Rough figures, taken from calculations and perturbed at random

HfZrO4 [Pc], He migration by the interstitial mechanism, ordered ferroelectric, charge 0 by approximate r2SCAN -> E_mig within the (0 1 0) plane 1.18 eV
wurtzite BeO [P63mc], interstitial Sb diffusion, q=-1 by approximate r2SCAN -> E_mig within the (0 0 1) plane 1.79 eV
AlAs, interstitial Zr diffusion, q=+1, unpaired electrons: 3 by approximate r2SCAN (remark: If the spin changes on the way, to 1 unpaired electrons, the barrier in r2SCAN could be as low as 1.82 eV) -> three-dimensional migration energy 2.38 eV
ZnSe, interstitial F diffusion, q=-1 by approximate HSE06 -> three-dimensional migration energy 1.3 eV
GaAs, interstitial Ru diffusion, q=0, unpaired electrons: 2 by approximate HSE06 (remark: The search reached its limit of time before it had tried every likely hop, so a lower path is likelier than usual) -> three-dimensional migration energy 0.86 eV
Si, Si-vacancy-assisted migration of Si-site Se, q=+1, unpaired electrons: 1 by approximate r2SCAN (remark: The lowest form's or the saddle's largest moves, in the smaller cell and then in HSE06, add up to over 0.8 Å, so HSE06's value is less sure) -> three-dimensional migration energy 2.13 eV
ordered crystalline InGaZnO4 [P2/m], interstitial Hf diffusion, q=+4 by approximate HSE06 (remark: In r2SCAN a form with the displaced host atom further from the guest, or the host further rearranged, lies up to 0.9 eV below the lowest compact form) -> E_mig along [0 1 0] 1.58 eV
AlN, interstitial Ge diffusion, q=+4 by approximate HSE06 (remark: In r2SCAN a form with the displaced host atom further from the guest, or the host further rearranged, lies up to 0.5 eV below the lowest compact form) -> E_mig within the (0 0 1) plane 2.32 eV
zincblende ZnS [F-43m], interstitial F diffusion, q=-1 by approximate r2SCAN -> three-dimensional migration energy 1.38 eV
monoclinic HfO2 [P21/c], O-vacancy-assisted migration of O-site N, q=+1 by approximate r2SCAN -> E_mig along [1 -1 0] 2.39 eV